LuPt in Cmcm / ML-PBEsol + SOC / resistivity at 300 K: 14.3 μΩ cm
hexagonal intermetallic TiGa₂ in P6₃/mmc / ML-GGA-PBEsol / resistivity at 300 K: 41.7 μΩ cm
Ca8Y6Sn7Au6 in I4/mmm / ML-r²SCAN / resistivity at 300 K: 85 μΩ cm
trigonal intermetallic TiIr₂Rh₂ in P-3m1 / ML-r²SCAN / resistivity at 300 K: 16.1 μΩ cm
cubic FeCoIrGe (iron cobalt iridium germanide) in F-43m / ML-GGA-PBEsol / resistivity at 300 K: 17.1 μΩ cm
hexagonal LaRu₃P₂ (lanthanum ruthenium phosphide) in P6/mmm / ML-r²SCAN / resistivity at 300 K: 29.9 μΩ cm
orthorhombic Ta₂Tc₃Te₄Mo in Pmmm / ML-r²SCAN / resistivity at 300 K: 85 μΩ cm
tetragonal ScVSi (scandium vanadium silicide) in P4/nmm / ML-PBEsol + SOC / resistivity at 300 K: 35.4 μΩ cm